Estimated by a model fitted to DFT

ML-r2SCAN+rVV10 gives fcc Cu(111) on a MgCu2-type YPt₂(110) substrate a work of separation per unit area of 3.1 J/m^2.